Values estimated by a neural network for real and hypothetical materials:

compound; theory; remark; formation energy per atom [eV atom⁻¹]
amorphous B0.77Hf0.23O1.61; ML-r²SCAN+rVV10; a learned potential made the glass; -2.84